Formula, Symmetry, Case, Method, Remark, Result
amorphous GaTiAsSb (atomic ratio Ga:Ti:As:Sb = 36:22:20:22), -, -, ML-r2SCAN+rVV10, a learned potential made the glass, Young's modulus 66 GPa
(10-10) hexagonal Zr5Pa4Ti3C5N6 surface, P-6m2, -, ML-r²SCAN, -, surface formation energy 1.99 J m-2
orthorhombic NiPd2Al2Ti, P2_12_12_1, "neutral vacancy on the Ni sublattice, Ni-rich growth conditions", ML-r²SCAN, -, formation energy E_f 1.41 eV
(101) tetragonal In5Se8 surface, P-42m, -, ML-r²SCAN, -, surface formation energy 0.20 J m-2
monoclinic BAl2P3, Cc, "native Al interstitial, Δμ at the growth limit of lowest defect ΔHf", ML-r2SCAN with HSE06 band edges, further charges may be stable, energy of defect formation with the Fermi level at the gap centre 3.90 eV
interface between W(110) and ruthenium diboride-structured OsB2(110), -, -, ML-r2SCAN+rVV10, this method failed a lab check, interfacial cleavage energy 5.16 J m-2
Fm-3m SrTe(100) on P63/mmc Mg(0001), -, -, ML-r2SCAN+rVV10, this method failed a lab check, work of separation (WoS) 0.52 J m-2
rhombohedral ordered ZnSe0.75Te0.25, R3m, Se-on-Zn antisite defect, ML-r2SCAN with HSE06 band edges, further charges may be stable, (+/0) defect level above the top of the valence band 0.05 eV
rhombohedral N2Cl6, R-3, -, ML-r2SCAN+rVV10, -, G 4.76 GPa
"β-Al0.5In0.25Ga1.25O3–β-AlxIn1−xGaO3 (x = 0.5) heterointerface, strained to β-Al0.25In0.25Ga1.5O3 (001)", -, -, an ML model of a dielectric-dependent hybrid + spin-orbit coupling, this method failed a lab check, valence band discontinuity ΔEv (positive if higher in the first layer) -0.12 eV
interface between Cr(110) and fluorite-structured CdF2(111), -, -, ML-r2SCAN+rVV10, this method failed a lab check, interfacial cleavage energy 1.64 J m-2
amorphous CaO gate dielectric on SiGe, -, -, ML-r2SCAN with hybrid band edges, a learned potential made the glass; this method failed a lab check, conduction band discontinuity ΔEc (positive if higher in the insulator) 1.43 eV
rhombohedral RbScS2, R-3m, temp. 300 K, ML-r2SCAN+rVV10, -, κL (isotopically pure) 5.0 W/m·K
orthorhombic CaFe2O5, Immm, -, ML-r²SCAN, -, formation energy per atom -1.84 eV per atom
GaAs0.5Sb0.5/In0.75Ga0.25As0.75Sb0.25 on InAs(001), -, -, ML-HSE06 + spin-orbit coupling, this method failed a lab check, conduction band discontinuity ΔEc (positive if higher in the second layer) -0.37 eV
"NaSbO3–LaxBi1−xScO3 (x = 0.5) heterointerface, strained to La0.5Y0.5AlO3 (001)", -, -, an ML model of a dielectric-dependent hybrid + spin-orbit coupling, this method failed a lab check, conduction band discontinuity ΔEc (positive if higher in the second layer) 1.71 eV
Y3Ag3ZrSe8, P-1, -, ML-r2SCAN+rVV10, -, hole effective mass mh* 0.54 mₑ
trigonal hafnium(IV) selenite, P-3, -, ML-r2SCAN+rVV10, -, G 21.4 GPa
rhombohedral Ca2CuZn, R3m, "Cu diffusing interstitially, path: the easiest", ML-r2SCAN on a learned potential's paths, -, E_mig 0.35 eV
rhombohedral La3YAl8, R3m, -, ML-r²SCAN, -, plasma frequency 3.25 eV
crystalline NbRh on amorphous ZrO2, -, -, ML-r²SCAN, a learned potential made the glass, ideal work of separation with unrelaxed surfaces 3.57 J m-2
BaTe3(001) on a hexagonal MoTe2(0001) substrate, -, -, ML-r2SCAN+rVV10 with HSE06 band edges, -, valence band discontinuity ΔEv (positive if higher in the film) -1.01 eV
"Al(100) on top of RbIO3(11-20), lattice match 2", -, -, ML-r2SCAN+rVV10 with HSE06 band edges, this method failed a lab check, n-type barrier height 1.10 eV
BaAl3Bi2Sb3O16, P2/c, (100) surface, ML-r2SCAN+rVV10, -, VBM depth below vacuum 5.30 eV